# ML estimates for known or invented materials (not calculations)

Q: What does ML-r2SCAN with HSE06 band edges give for Li substituting for Sr in S₆Sc₂Sr₃ (#139) (in the growth environment that most promotes this defect) (remark: further charges may be stable)?
A: The defect formation enthalpy with the Fermi energy at midgap is 0.53 eV.

Task: estimate the ML-r2SCAN+rVV10 with HSE06 band edges result for P substituting for S in CrGaS₃ (#159) (in the growth environment that most promotes this defect) (remark: further charges may be stable).
Answer: defect formation enthalpy with the Fermi energy at midgap 1.19 eV